According to ML-r2SCAN, Sc6RuGe2 (P-62m) has a plasma frequency ω_p of 1.82 eV. At the ML-r²SCAN+U+rVV10 level, hexagonal Na3Mo2I9 (P6_3/m, #176) (remark: without LO-TO splitting) shows a highest Γ-point phonon frequency of 217 cm-1.